Machine-learning estimates, not calculations

When interstitial Ta (Ta_{i}) diffusion in SiC (No. 216) (3C, doubly positive) is calculated with surrogate DFT (r2SCAN), the migration barrier is 1.87 eV. We ran ML-hybrid DFT (HSE06) on interstitial C (C_{i}) diffusion in ZrO2 (No. 137) (tetragonal, doubly positive) and found that its migration barrier is 1.3 eV. When Ge migration by the interstitial mechanism in TiO2 (P42/mnm) (rutile, charge +2) is calculated with surrogate hybrid DFT (HSE06), the migration barrier is 0.88 eV. When interstitial P (P_{i}) diffusion in MgO (No. 225) (rock-salt, singly positive) is calculated with surrogate hybrid DFT (HSE06), the migration barrier is 1.5 eV. When Fe migration by the vacancy mechanism in ZnTe (F-43m) (zinc-blende, on Zn's site, paired with a vacancy of Zn, charge -3) is calculated with surrogate DFT (r2SCAN), the migration barrier is 1.31 eV. When vacancy-mediated As diffusion on the O sublattice in La2O3 (No. 164) (hexagonal, singly negative) is calculated with estimated DFT (r2SCAN), the migration barrier is 2.81 eV. When interstitial N (N_{i}) diffusion in CdTe (No. 216) (zinc-blende, triply negative) is calculated with ML-predicted DFT (r2SCAN), the migration barrier is 1.29 eV. We ran estimated DFT (r2SCAN) on interstitial vanadium diffusion in Si (No. 227) (diamond-cubic, triply positive) and found that its migration barrier is 1.47 eV. We ran estimated DFT (r2SCAN) on Se migration by the vacancy mechanism in Sc2O3 (Ia-3) (bixbyite, on O's site, paired with a vacancy of O, charge +2) and found that its migration barrier is 2.18 eV. When Mn migration by the interstitial mechanism in GaP (F-43m) (zinc-blende, charge +3) is calculated with ML-estimated DFT (r2SCAN), the migration barrier is 1.05 eV. When vacancy-mediated As diffusion on the Ru sublattice in Ru (No. 194) (hcp) is calculated with surrogate DFT (r2SCAN), the migration barrier is 2.05 eV. When Ar migration by the interstitial mechanism in YOF (R-3m) (rhombohedral, charge 0) is calculated with estimated DFT (r2SCAN), the migration barrier is 1.22 eV. We ran ML-predicted DFT (r2SCAN) on vacancy-mediated W diffusion on the In sublattice in InP (No. 216) (zinc-blende, doubly negative) and found that its migration barrier is 2.11 eV. We ran ML-predicted DFT (r2SCAN) on interstitial Bi (Bi_{i}) diffusion in Y2O3 (No. 206) (bixbyite, singly positive) and found that its migration barrier is 1.16 eV. When interstitial Ca (Ca_{i}) diffusion in ZrSiO4 (No. 141) (zircon-type, doubly positive) is calculated with ML-estimated DFT (r2SCAN), the migration barrier is 0.24 eV. When interstitial Cu (Cu_{i}) diffusion in Si2N2O (No. 36) (orthorhombic, doubly positive) is calculated with estimated DFT (r2SCAN), the migration barrier is 0.43 eV. We ran estimated hybrid DFT (HSE06) on interstitial Te (Te_{i}) diffusion in SnO (No. 129) (tetragonal, net charge 0) and found that its migration barrier is 0.71 eV. When B migration by the interstitial mechanism in SiGe (F-43m) (ordered zinc-blende, charge 0) is calculated with surrogate DFT (r2SCAN), the migration barrier is 0.75 eV. When interstitial vanadium diffusion in Ga2O3 (No. 12) (β-phase, net charge +4) is calculated with ML-predicted hybrid DFT (HSE06), the migration barrier is 0.99 eV. We ran estimated DFT (r2SCAN) on vacancy-mediated F diffusion on the Cu sublattice in Cu (No. 225) (fcc) and found that its migration barrier is 0.81 eV. When vacancy-mediated Ge diffusion on the Zn sublattice in ZnO (No. 186) (wurtzite, doubly negative) is calculated with ML-DFT (r2SCAN), the migration barrier is 1.27 eV. When vacancy-mediated Ga diffusion on the Ge sublattice in Ge (No. 227) (diamond-cubic, net charge 0) is calculated with ML-predicted DFT (r2SCAN), the migration barrier is 0.86 eV. When I migration by the interstitial mechanism in BAs (F-43m) (zinc-blende, charge +1) is calculated with surrogate DFT (r2SCAN), the migration barrier is 1.87 eV. When interstitial Sn (Sn_{i}) diffusion in ZnS (No. 216) (zinc-blende, doubly positive) is calculated with ML-estimated hybrid DFT (HSE06), the migration barrier is 1.11 eV.